Estimates for ideal, clean interfaces

surrogate r2SCAN+rVV10 predicts that P63/mmc Lu(0001) on I4/mcm CoSn2(110) has a W_sep of 2.89 J/m^2. surrogate r2SCAN+rVV10 gives P42/ncm AuBr(001) on P42/mnm MgTa2O6(100) a W_sep of 0.22 J/m^2.